* Bi2Te2Se (space group R-3m), interstitial Li: an ML model of the study of a defect (r2SCAN+rVV10, against HSE06's band edges) (remark: further charges may be stable) defect's formation energy in mid-gap, under the growth that favours it 0.20 eV
* Ga₁₂In₂MoO₂₃ (space group P2₁/m): ML-HSE06 predicted band gap 1.56 eV
* amorphous Al51Si39Hf10 oxide: ML-r2SCAN with HSE06's shift (remark: a learned potential made the glass; this method failed a lab check) predicted Tauc gap 6.21 eV
* zirconium silicon sulfide–1L molybdenum diselenide interface: ML-r2SCAN+rVV10 with HSE06 band edges (remark: this method failed a lab check) electron barrier 1.06 eV
* Pt₃Zn/c-BN(110) contact: ML-r2SCAN interface energy 3.75 J/m²
* B₂CoNi₂Sc (space group P-4m2): ML-r2SCAN predicted band gap 0.00 eV
* amorphous HfO₂–MgO (55 mol% HfO₂, 45 mol% MgO): ML-r2SCAN (remark: a learned potential made the glass) static dielectric constant 16.0
* monolayer MoSi2N4 on CoSi2(111): ML-r2SCAN+rVV10 with HSE06 band edges (remark: this method failed a lab check) electron barrier 1.29 eV